Estimated by a model fitted to DFT

estimated r2SCAN+rVV10 gives Fm-3m Ir(100) on P6_3/mcm Nb5N6(10-10) a work of separation of 5.04 J/m². estimated r2SCAN+rVV10 gives Fm-3m Au(100) on I4/m Nb4N5(100) a work of separation of 1.98 J/m². estimated r2SCAN+rVV10 predicts that P6/mmm ThNi2(10-10) on P6_3/mmc Co(10-11) has a work of separation of 3.82 J/m². estimated r2SCAN+rVV10 predicts that Fm-3m Ni(100) on P4_2/mnm MgH2(101) (remark: this method failed a lab check: work of separation) has a work of separation of 2.52 J/m². estimated r2SCAN+rVV10 gives P6/mmm CoSn(20-21) on P6_3/mmc Sm(0001) a work of separation of 2.89 J/m². estimated r2SCAN+rVV10 predicts that P63/mmc NiAs(10-10) on P4/mmm TaRu(101) has a work of separation of 3.24 J/m². estimated r2SCAN+rVV10 gives P6_3/mmc PtSn(10-11) on I4_1/amd MoB(001) a work of separation of 2.73 J/m². estimated r2SCAN+rVV10 gives P6_3/mmc Zr(0001) on Fm-3m Rb2Te(111) (remark: this method failed a lab check: work of separation) a work of separation of 0.66 J/m². estimated r2SCAN+rVV10 predicts that P-3m1 SrMg2Sb2(0001) on P42/mnm MgF2(101) has a work of separation of 0.59 J/m². estimated r2SCAN+rVV10 gives Rh(001) bonded to Sr-terminated SrHfO3(101) (remark: this method failed a lab check: a work of adhesion's change between two substrates) a work of separation of 1.33 J/m². estimated r2SCAN+rVV10 predicts that Pm-3m Sr3SnO(100) on I4/mmm In(001) has a work of separation of 1.19 J/m². estimated r2SCAN+rVV10 gives Im-3m Ta(100) on P4_2/mnm MgTa2O6(100) (remark: this method failed a lab check: work of separation) a work of separation of 2.06 J/m². estimated r2SCAN+rVV10 gives CuPd(110) bonded to LaScO3(010) (remark: this method failed a lab check: a work of adhesion's change between two substrates) a work of separation of 1.37 J/m². estimated r2SCAN+rVV10 gives Fm-3m Ca(111) on Pm-3m NiAl(110) a work of separation of 1.96 J/m². estimated r2SCAN+rVV10 predicts that P-6m2 LiPd(0001) on Pnma HfSi(001) has a work of separation of 3.58 J/m². estimated r2SCAN+rVV10 gives P6_3/mmc WSe2(0001) on F-43m GaSb(111)B a work of separation of 0.29 J/m². estimated r2SCAN+rVV10 gives Pm-3m PdCu3(110) on Pm-3m CsCl(110) (remark: this method failed a lab check: work of separation) a work of separation of 0.61 J/m². estimated r2SCAN+rVV10 predicts that Cr(110) bonded to KMgF3(110) (remark: this method failed a lab check: a work of adhesion's change between two substrates) has a work of separation of 0.83 J/m². estimated r2SCAN+rVV10 gives F-43m InSb(111)A on Immm Na2PtO2(010) a work of separation of 0.72 J/m². estimated r2SCAN+rVV10 predicts that Fm-3m TbTe(100) on Fm-3m LaS(100) has a work of separation of 1.23 J/m². estimated r2SCAN+rVV10 predicts that Ni(001) bonded to Zr-terminated Zr2SnC(0001) (remark: this method has passed no lab check, and failed one on pairs that react) has a work of separation of 4.85 J/m². estimated r2SCAN+rVV10 gives Pm-3m FeCo(110) on Fm-3m K2SnCl6(100) (remark: this method failed a lab check: work of separation) a work of separation of 0.42 J/m². estimated r2SCAN+rVV10 gives Pm-3m Ni3Si(100) on Im-3m Na(110) a work of separation of 1.63 J/m². estimated r2SCAN+rVV10 predicts that Fm-3m AcH2(110) on P6_3/mmc SrCuAs(10-10) (remark: this method failed a lab check: work of separation) has a work of separation of 1.26 J/m².